Surrogate-model predictions

We ran surrogate r2SCAN+rVV10 on the interface between Cu$_3$Au(111) and VC(001) (rock salt structure) (remark: this method has passed no lab check, and failed one on pairs that react) and found that its ideal work of separation is 2.18 J/m2.
We ran surrogate r2SCAN+rVV10 on R-3m Pt3Te4(0001) on F-43m GaAs(110) (remark: this method failed a lab check: work of separation) and found that its ideal work of separation is 0.31 J/m2.
We ran surrogate r2SCAN+rVV10 on InP(110) (F$\bar{4}$3m) covered by SrNbO$_3$(010) (Pnma) (remark: this method failed a lab check: work of separation) and found that its ideal work of separation is 1.22 J/m2.
We ran surrogate r2SCAN+rVV10 on the interface between AgMg(110) and Sc-terminated ScB$_2$(0001) (aluminium diboride structure) (remark: this method has passed no lab check, and failed one on pairs that react) and found that its ideal work of separation is 2.29 J/m2.